Rough figures, taken from calculations and perturbed at random

α-Al2O3, N on the O sublattice directly beside Si occupying one Al site
functional: approximate HSE06
thermodynamic 0/-2 level above the valence band: 7.01 eV